# Machine-learning estimates for possibly hypothetical materials

Task: estimate the ML-r2SCAN+rVV10 result for RbYGeS3 (space group P21/m).
Answer: cohesive energy of the solid 4.6 eV per atom

Q: What does ML-DFT (r2SCAN) give for NiCu5B2 (space group Pbam, #55)?
A: The cohesive energy of the solid is 4.5 eV per atom.

Q: What does ML-r2SCAN+rVV10 give for H16C12N5O3 (space group P-1, #2)?
A: The cohesive energy of the solid is 4.7 eV per atom.

Task: estimate the ML-r2SCAN+rVV10 result for CaLu2ZrS6 (space group C2/m, #12).
Answer: cohesive energy of the solid 5.8 eV per atom

Q: What does ML-DFT (r2SCAN) give for MgZnTa2Nb2O12 (space group Cm, #8)?
A: The cohesive energy of the solid is 6.5 eV per atom.

Task: estimate the ML-DFT (r2SCAN) result for Li3Pt2 (space group P42/mnm).
Answer: cohesive energy of the solid 3.7 eV per atom

Task: estimate the ML-DFT (r2SCAN) result for AlV5BN5 (space group R-3m, #166).
Answer: cohesive energy of the solid 6.0 eV per atom

Q: What does ML-DFT (r2SCAN) give for ZnRhGa2 (space group Fm-3m)?
A: The cohesive energy of the solid is 3.4 eV per atom.